Learned estimates of DFT results for real and hypothetical materials (not calculations).

Q: What does ML-r²SCAN give for a (1 0 0)-oriented surface of orthorhombic FrTlF4 in Pbcm, #57?
A: The ionization potential is 7.22 eV.

Task: estimate the ML-r2SCAN+rVV10 result for a (1 0 0)-oriented surface of monoclinic Se2S in C2, #5.
Answer: ionization potential 5.47 eV

Task: estimate the ML-r²SCAN result for a (1 2 -1)-oriented surface of monoclinic Ca2BiTaO6 in P2_1/m, #11.
Answer: ionization potential 5.46 eV

Task: estimate the ML-r²SCAN result for a (0001)-oriented surface of trigonal CaGa2O6 in P-31m, #162.
Answer: ionization potential 4.36 eV